Estimated by a model fitted to DFT

{"compound": "hexagonal PtSn(10-10) on hexagonal Ta2GaC(0001)", "method": "ML-predicted r2SCAN+rVV10", "work of separation W_sep [J m⁻²]": 3.28}
{"compound": "hexagonal Sm(0001) on rhombohedral Ga2O3(0001)", "method": "ML-predicted r2SCAN+rVV10", "remark": "this method failed a lab check: work of separation", "work of separation W_sep [J m⁻²]": 2.77}
{"compound": "rhombohedral RbHoO2(10-14) on wolframite InNbO4(110)", "method": "ML-predicted r2SCAN+rVV10", "work of separation W_sep [J m⁻²]": 1.3}
{"compound": "F-43m CdS(110) on Fm-3m Mg2Sn(111)", "method": "ML-predicted r2SCAN+rVV10", "work of separation W_sep [J m⁻²]": 0.84}
{"compound": "tetragonal NbAs(001) on monoclinic In2Ge2O7(010)", "method": "ML-predicted r2SCAN+rVV10", "remark": "this method failed a lab check: work of separation", "work of separation W_sep [J m⁻²]": 2.94}
{"compound": "B27-TiB(001) on tetragonal Cu2HgSiTe4(103)", "method": "ML-predicted r2SCAN+rVV10", "remark": "this method failed a lab check: work of separation", "work of separation W_sep [J m⁻²]": 2.42}
{"compound": "F-43m CdS(110) on Pa-3 PtP2(110)", "method": "ML-predicted r2SCAN+rVV10", "work of separation W_sep [J m⁻²]": 1.31}
{"compound": "tetragonal CuAu(101) on cubic BaNbO3(100)", "method": "ML-predicted r2SCAN+rVV10", "work of separation W_sep [J m⁻²]": 1.65}
{"compound": "hexagonal Ru(10-10) on C49 ZrSi2(010)", "method": "ML-predicted r2SCAN+rVV10", "work of separation W_sep [J m⁻²]": 5.17}
{"compound": "orthorhombic Zr2Se(010) on orthorhombic Cu2SnTe3(010)", "method": "ML-predicted r2SCAN+rVV10", "work of separation W_sep [J m⁻²]": 2.06}
{"compound": "C2/m Nb2Se(100) on Pm-3m SrMg(110)", "method": "ML-predicted r2SCAN+rVV10", "work of separation W_sep [J m⁻²]": 1.37}
{"compound": "P-3m1 Co2AlSi2(11-20) on Fm-3m Ag(100)", "method": "ML-predicted r2SCAN+rVV10", "work of separation W_sep [J m⁻²]": 2.26}
{"compound": "P4/mbm V3B2(201) on Fm-3m Al(100)", "method": "ML-predicted r2SCAN+rVV10", "work of separation W_sep [J m⁻²]": 3.68}
{"compound": "cubic YP(100) on orthorhombic Sb2S3(100)", "method": "ML-predicted r2SCAN+rVV10", "remark": "this method failed a lab check: work of separation", "work of separation W_sep [J m⁻²]": 0.45}
{"compound": "trigonal Zr5Te6(10-10) on orthorhombic PtGe(011)", "method": "ML-predicted r2SCAN+rVV10", "work of separation W_sep [J m⁻²]": 1.15}
{"compound": "cubic TiC(100) on tetragonal Ni2B(211)", "method": "ML-predicted r2SCAN+rVV10", "work of separation W_sep [J m⁻²]": 3.14}
{"compound": "bcc Li(110) on cubic V3Sn(110)", "method": "ML-predicted r2SCAN+rVV10", "work of separation W_sep [J m⁻²]": 2.14}
{"compound": "Fm-3m NaBr(110) on P21/c Ca3WO6(10-1)", "method": "ML-predicted r2SCAN+rVV10", "work of separation W_sep [J m⁻²]": 0.96}
{"compound": "Cu(001) on LiCl(110) (rock salt structure)", "method": "ML-predicted r2SCAN+rVV10", "remark": "this method failed a lab check: a work of adhesion's change between two substrates", "work of separation W_sep [J m⁻²]": 0.56}
{"compound": "hexagonal GaN(10-10) on orthorhombic Sr2Ge(100)", "method": "ML-predicted r2SCAN+rVV10", "work of separation W_sep [J m⁻²]": 1.6}
{"compound": "tetragonal MoO2(100) on tetragonal TiAl3(101)", "method": "ML-predicted r2SCAN+rVV10", "work of separation W_sep [J m⁻²]": 2.88}
{"compound": "Fm-3m Ni(100) on R-3m RbHoO2(0001)", "method": "ML-predicted r2SCAN+rVV10", "remark": "this method failed a lab check: work of separation", "work of separation W_sep [J m⁻²]": 0.46}
{"compound": "α-Pt2Si(101) on rhombohedral RbHoO2(10-14)", "method": "ML-predicted r2SCAN+rVV10", "remark": "this method failed a lab check: work of separation", "work of separation W_sep [J m⁻²]": 1.05}
{"compound": "hexagonal Zr(10-11) on cubic ScN(100)", "method": "ML-predicted r2SCAN+rVV10", "remark": "this method failed a lab check: work of separation", "work of separation W_sep [J m⁻²]": 2.54}
{"compound": "hexagonal FeSn(20-21) on cubic Ir(110)", "method": "ML-predicted r2SCAN+rVV10", "work of separation W_sep [J m⁻²]": 3.83}
{"compound": "bcc Ta(100) on orthorhombic Ag2BaSnSe4(001)", "method": "ML-predicted r2SCAN+rVV10", "remark": "this method failed a lab check: work of separation", "work of separation W_sep [J m⁻²]": 2.58}
{"compound": "bcc Cr(100) on orthorhombic V3B4(001)", "method": "ML-predicted r2SCAN+rVV10", "work of separation W_sep [J m⁻²]": 6.37}
{"compound": "P-3m1 Cs2PtC2(10-10) on R3m MoS2(0001)", "method": "ML-predicted r2SCAN+rVV10", "work of separation W_sep [J m⁻²]": 0.33}
{"compound": "cubic ZrN(100) on trigonal IrGe4(0001)", "method": "ML-predicted r2SCAN+rVV10", "work of separation W_sep [J m⁻²]": 2.03}
{"compound": "orthorhombic BaZnOS(011) on trigonal CaMg2Bi2(0001)", "method": "ML-predicted r2SCAN+rVV10", "work of separation W_sep [J m⁻²]": 1.02}
{"compound": "orthorhombic Ni2Ge(001) on fcc Pt(110)", "method": "ML-predicted r2SCAN+rVV10", "work of separation W_sep [J m⁻²]": 4.72}
{"compound": "β-WP2(010) on β-Mn-type Mo3Al2C(100)", "method": "ML-predicted r2SCAN+rVV10", "work of separation W_sep [J m⁻²]": 2.72}